Approximate values from a learned model for real and hypothetical materials (not calculations):

| compound | method | contact potential difference [eV] |
|---|---|---|
| V2GaC(0001)/Nb3Te4(10-10) stack | ML-r²SCAN+rVV10 | 0.97 |
| tetragonal yttrium disilicide (001)/Th3Al(010) [Pnma] stack | ML-r²SCAN+rVV10 | 1.16 |
| aluminum(111)/Ti3AlC(100) stack | ML-r²SCAN+rVV10 | -0.25 |
| TiAlN2(001) [rock salt (100)]/trinickel phosphide (110) stack | ML-r²SCAN+rVV10 | -3.15 |
| ScPt(111)/La2BiO2(103) stack | ML-r²SCAN+rVV10 | 0.26 |
| hexagonal niobium nitride (10-10)/Ti3Se4(10-10) stack | ML-r²SCAN+rVV10 | 1.99 |
| P21/m MoTe2(001) on Pm-3m MgPd(100), fit 3 | ML-r²SCAN+rVV10 | 0.31 |
| R-3m PtCoO2(0001) on Fd-3m LaRu2(111), fit 2 | ML-r²SCAN+rVV10 | 3.06 |